These calculated values have been blurred a little, so none is exact

monoclinic HfO2, Sn replacing a Hf atom next to an O atom at an interstitial site | approximate HSE06 | +2/+1 ionization level above the VBM 1 eV
4H-SiC, vacancy of Si next to interstitial F | approximate HSE06 (remark: v_Si–F_i can rearrange into a lower defect) | ε(-1/-2) referenced to the valence band edge 2.29 eV
α-quartz SiO2, nearest-neighbour pair of a single F atom replacing O and interstitial H | approximate HSE06 | (+2/0) level measured from the valence band maximum 3.06 eV
wurtzite GaN [P63mc], F on N's site next to a vacancy of Ga | approximate HSE06 | transition level for +1/0 relative to the VBM 1.66 eV